crystal & space group & case & functional & remark & result \\
\hline
niobium phosphide Nb$_2$P & Fddd & (100) facet & ML-r2SCAN & - & workfunction 4.20 eV \\
SrZrO$_3$/CaHfO$_3$ heterostructure on a (001) SrTiO$_3$ substrate & - & - & an ML model of a dielectric-dependent hybrid with spin–orbit coupling & this method failed a lab check & valence band step from CaHfO$_3$ to SrZrO$_3$ -0.08 eV \\
BaZnO$_2$(01-12) (P3$_1$21) grown on BaTiO$_3$(110) (P4mm), lattice match 4 & - & - & ML-r²SCAN+rVV10 with HSE06 band edges & - & valence band step from BaTiO$_3$ to BaZnO$_2$ 0.32 eV \\
Ta-terminated Ta$_2$N(0001) (ε-Fe2N type)/TiAl(101) interface & - & - & ML-r²SCAN+rVV10 & this method failed a lab check & interfacial cleavage energy 4.77 J/m2 \\
AlAs/Al$_x$Ga$_{1-x}$As (x = 0.8125) heterostructure on a (001) InP substrate & - & - & ML-HSE06 with spin–orbit coupling & this method failed a lab check & valence band step from Al$_{0.8125}$Ga$_{0.1875}$As to AlAs -0.11 eV \\
PdSn/AlN(0001) stack & - & - & ML-r2SCAN & - & interfacial energy σ 2.18 J/m2 \\
Ga2 Na2 Se3 Sn1 Te3 & P1 & - & ML-r²SCAN+rVV10 & - & modulus of elasticity in shear 9.4 GPa \\
lanthanum hafnium oxide La$_2$HfO$_5$ & Cmcm & - & ML-r2SCAN & - & hole effective mass 2.43 m0 \\
nickel manganese fluoride Ni$_2$MnF$_6$ & Cmce & (311) facet & ML-r²SCAN+U+rVV10 & - & ionization potential (IP) 6.81 eV \\
solid solution of manganese in aluminum at a temperature of 750 K & - & - & ML-r2SCAN & - & grain boundary segregation free energy -0.09 eV \\
titanium(III) oxyfluoride & Pmmn & at 300 K & ML-r²SCAN+U+rVV10 & - & isotope-pure lattice thermal conductivity (LTC) 15.3 W/m·K \\
RaZr2O5 & Cmce & - & ML-r²SCANh & - & low-frequency dielectric constant 24.5 \\
hafnium iron cobalt silicide HfFeCoSi & R3m & - & ML-r2SCAN & - & predicted energy band gap 0.00 eV \\
Si$_{1-x}$Ge$_x$ (x = 0.25)/Si$_{1-x}$Ge$_x$ (x = 0.1875) heterostructure on a (110) Ge substrate & - & - & ML-HSE06 with spin–orbit coupling & this method failed a lab check & conduction band step from Si$_{0.75}$Ge$_{0.25}$ to Si$_{0.8125}$Ge$_{0.1875}$ -0.04 eV \\
Si$_{0.69}$Hf$_{0.31}$O$_{1.195}$N$_{0.537}$ glass & - & - & ML-r²SCAN+rVV10 & a learned potential made the glass & elastic modulus 122 GPa \\
Bi3 Fe7 K3 O27 Sb3 & R3 & substitutional chlorine on the oxygen site & ML-HSE06 & further charges may be stable & transition level ε(+/0) measured from the VBM 1.91 eV \\
strontium calcium oxide SrCa$_5$O$_6$ & C2/m & (131) facet, from the bulk band edges & ML-r2SCAN & - & ionization potential (IP) 4.26 eV \\
ML Bi$_2$Te$_3$/Sn(101) interface & - & - & ML-r²SCAN+rVV10 with HSE06 band edges & this method failed a lab check & E$_c$ − E$_F$ at the interface -0.65 eV \\
tungsten arsenide W$_9$As & P2/m & - & ML-r2SCAN & - & E$_{form}$ 0.08 eV/atom \\
ScCu$_2$Ga/Si(110) stack & - & - & ML-r²SCAN with HSE06 band edges & this method failed a lab check & E$_c$ − E$_F$ at the interface 0.34 eV \\
AuMg on amorphous ZrO2 & - & - & ML-r2SCAN & a learned potential made the glass; this method failed a lab check & EWF 3.66 eV \\
amorphous SiO$_2$/HfO$_2$ interface with 3.6×10¹⁴ terbium atoms per cm² added as an oxide layer & - & - & ML-r2SCAN & a learned potential made the glass; this method failed a lab check; the HfO2 is largely crystalline & change in threshold voltage -0.410 V \\
(112) intermetallic Pd$_5$PtSn$_4$ surface & Immm & - & ML-r2SCAN & - & workfunction 4.59 eV \\
Nb4 Se9 Te9 & P1 & at 300 K & ML-r²SCAN+rVV10 & - & isotope-pure lattice thermal conductivity (LTC) 1.60 W/m·K \\
Ge$_{15}$Se$_{54}$Te$_{31}$ glass & - & - & ML-r²SCAN+rVV10 & a learned potential made the glass & elastic modulus 15.6 GPa \\
calcium monophosphide & P-62m & neutral vacant phosphorus site, P-rich & ML-r2SCAN & - & E$_f$ 2.23 eV \\
Au20 Bi3 Mn3 P6 Sm5 & I4/mmm & - & ML-r2SCAN & without LO-TO splitting & highest Γ-point phonon frequency 309 cm^-1 \\
clinobarylite (BaBe$_2$Si$_2$O$_7$) & - & substitutional lithium on the beryllium site & ML-r²SCAN with HSE06 band edges & further charges may be stable & transition level ε(0/-) measured from the VBM 1.82 eV \\
(100) Al4 C1 N2 surface & I4/mmm & - & ML-PBEsol & - & workfunction 3.39 eV \\
amorphous Al66Si24B10 oxide & - & - & ML-r2SCAN & a learned potential made the glass & dielectric constant κ (static) 6.72 \\
hafnium metal & P6$_3$/mmc & dilute Ir solute & ML-r2SCAN & - & dissolution energy from the elemental solute -0.38 eV \\
KSrAu2Sb2 & P-3m1 & - & ML-r2SCAN & - & modulus of elasticity in shear 21.0 GPa \\